These calculated values have been blurred a little, so none is exact

approximate HSE06 run on monoclinic HfO₂, complex formed by a Zr-for-Hf substitution and the Cu interstitial (Zr(Hf)–Cuᵢ) finished: transition level above valence band (+1/-1) = 4.59 eV
approximate HSE06 run on cubic Y₂O₃ (Ia3̄, #206), complex formed by a Ca-for-Y substitution and a Ca-for-Y substitution (Ca(Y)–Ca(Y)) (remark: the host may rearrange around Ca_Y–Ca_Y(+1)) finished: transition level above valence band (+1/0) = 0.49 eV
approximate HSE06 run on α-Al2O3 (R-3c), La on Al's site next to interstitial O finished: transition level above valence band (+2/+1) = 0.31 eV
approximate HSE06 run on hexagonal La2O3 (P-3m1), Ge on La's site next to interstitial O finished: transition level above valence band (+3/+2) = 0.77 eV
approximate HSE06 run on ordered Hf₀.₅Zr₀.₅O₂ (Pc, #7), complex formed by a Mg-for-Hf substitution and a Sr-for-Hf substitution (Mg(Hf)–Sr(Hf)), an ordered alloy (remark: the host may rearrange around Mg_Hf–Sr_Hf(-2)) finished: transition level above valence band (-2/-4) = 1.96 eV
approximate HSE06 run on Si, substitutional Te (Te(Si)) finished: transition level above valence band (+2/+1) = 0.9 eV
approximate HSE06 run on MgO, complex formed by an Al-for-Mg substitution and a Mg vacancy (Al(Mg)–V(Mg)) finished: transition level above valence band (+2/+1) = 0.05 eV
approximate HSE06 run on CuAu-I ordered In₀.₅Ga₀.₅As, complex formed by a Te-for-As substitution and the H interstitial (Te(As)–Hᵢ), an ordered alloy (remark: the host may rearrange around Te_As–H_i(0)) finished: transition level above valence band (+2/0) = 0.37 eV